Neural-network predictions.

When amorphous Si75Sc25 oxynitride with 18% N is calculated with an ML model of a learned potential, the density is 2.7 g/cm³. When amorphous Al45Ta39Se16 oxide is calculated with an ML model of a learned potential, the density is 4.9 g/cm³. We ran an ML model of a learned potential on amorphous As28Al13S59 and found that its density is 2.8 g/cm³. We ran an ML model of a learned potential on glassy Si–Y–O (27.3 at.% Si, 7.3 at.% Y and 65.5 at.% O) and found that its density is 2.8 g/cm³. When glassy Al–Si–O–N (29 at.% Al, 11.3 at.% Si, 47.2 at.% O and 12.5 at.% N) is calculated with an ML model of a learned potential, the density is 2.8 g/cm³. When amorphous Ga32Se21S47 is calculated with an ML model of a learned potential, the density is 3.5 g/cm³. When amorphous Ga17As27Si27Te29 is calculated with an ML model of a learned potential, the density is 4.6 g/cm³. When amorphous Si83La10Ti4Mg3 oxide is calculated with an ML model of a learned potential, the density is 2.6 g/cm³. We ran an ML model of a learned potential on glassy SiSeS (atomic ratio Si:Se:S = 19:18:63) and found that its density is 2.1 g/cm³. When glassy SbTeSe (atomic ratio Sb:Te:Se = 40:14:46) is calculated with an ML model of a learned potential, the density is 5.4 g/cm³. We ran an ML model of a learned potential on glassy GaSbTe (atomic ratio Ga:Sb:Te = 25:11:64) and found that its density is 5.4 g/cm³. We ran an ML model of a learned potential on amorphous Ti57Y30As13 oxide and found that its density is 4.6 g/cm³.